Calculated results with some random noise added

[approximate HSE06] HZO [#7], titanium-for-hafnium substitution neighboring a gallium-for-hafnium substitution, an ordered alloy (remark: some electrons of Ga_Hf–Ti_Hf(-4) may be the host's own; the host may rearrange around Ga_Hf–Ti_Hf(-4)): transition level below conduction band (-3/-4) = -0.15 eV
[approximate HSE06] h-BN [P63/mmc], B on N's site next to O on N's site: transition level below conduction band (0/-1) = 2.1 eV